Estimates for ideal, clean interfaces

According to ML-r2SCAN+rVV10, the aluminum(111)/antifluorite-type sodium oxide (111) interface (remark: this method failed a lab check: a work of adhesion's change between two substrates) has a W_sep of 0.39 J/m2.

At the ML-r2SCAN+rVV10 level, strontium titanate (100) covered by zinc indium selenide (001) shows a W_sep of 1.02 J/m2.

According to ML-r2SCAN+rVV10, MgO2H2(0001) covered by molybdenum phosphide (0001) (remark: this method failed a lab check: work of separation) has a W_sep of 0.73 J/m2.

According to ML-r2SCAN+rVV10, zinc diphosphide (001) covered by diniobium carbide (100) (remark: this method failed a lab check: work of separation) has a W_sep of 2.29 J/m2.

At the ML-r2SCAN+rVV10 level, RbTbS2(10-14) covered by ditantalum silicide (101) (remark: this method failed a lab check: work of separation) shows a W_sep of 1.39 J/m2.

According to ML-r2SCAN+rVV10, ThNi2(10-11) covered by zirconium monosilicide (001) has a W_sep of 2.99 J/m2.

At the ML-r2SCAN+rVV10 level, ThNi2(10-11) covered by CuMnAs(001) shows a W_sep of 3.14 J/m2.

According to ML-r2SCAN+rVV10, Im-3m Na(110) on Pm-3m ThTe(111) has a W_sep of 0.61 J/m2.